Approximate values from a learned model for materials that may not exist (not first-principles results):

[ML-r²SCAN] Pt8B in P42/mcm: ΔE_f = -0.04 eV/atom
[ML-HSE06 with spin–orbit coupling] Si0.875Sn0.125/GaAs0.8125Sb0.1875 interface, coherently strained to (001)-oriented Si0.375Ge0.625 (remark: this method failed a lab check): VBO (Si0.875Sn0.125 − GaAs0.8125Sb0.1875) = -0.26 eV
[ML-r2SCAN+rVV10] Nb2O5(111) (B-type pentoxide structure) with a Zr(0001) overlayer (remark: this method failed a lab check): work of separation = 3.51 J/m^2
[ML-r²SCAN] W in Al at 450 K: ΔG_seg (bulk → GB) = -0.36 eV
[ML-r²SCAN] CaZn2F6 in P42/mnm (remark: without LO-TO splitting): highest-frequency Γ mode without LO–TO splitting = 513 cm-1
[ML-HSE06] Cs3IO5 in Cmcm, Cl-on-O substitution (remark: further charges may be stable): (0/-1) thermodynamic transition level above the valence band edge = 2.42 eV
[ML-r2SCAN with hybrid band edges] GaN–amorphous Nb0.9Zr0.1O2.45 interface (remark: a learned potential made the glass; this method failed a lab check): CBO (Nb0.9Zr0.1O2.45 − GaN) = 0.80 eV
[ML-r²SCAN] Al7Au2V3 in R-3m: K_0 = 124 GPa